At the ML-HSE06 level, monoclinic CaO₂RbSSc (C2/c, #15) shows a birefringence δ of 0.127.

According to ML-HSE06, CaGaSnH (P3m1) has a birefringence δ of 0.622.

According to ML-r²SCAN and r²SCAN+rVV10, hexagonal AlCoGd₃S₇ (P6₃, #173) has a birefringence δ of 0.067.

At the ML-r2SCAN level, ScC10N9 (Cm) shows a birefringence δ of 0.170.

At the ML-r²SCAN+U+rVV10 and HSE06 level, monoclinic Cd₃Cl₂₈MnPd₂W₄ (Cc, #9) shows a birefringence δ of 0.167.

At the ML-HSE06 level, MgZnSeS (Cmmm) shows a birefringence δ of 0.075.

At the ML-r²SCANh, of the electrons alone, at long wavelengths level, TbHP4O12 (P21/c) shows a birefringence δ of 0.023.

According to ML-HSE06, monoclinic BaGaS₄Y (P2₁/m, #11) has a birefringence δ of 0.093.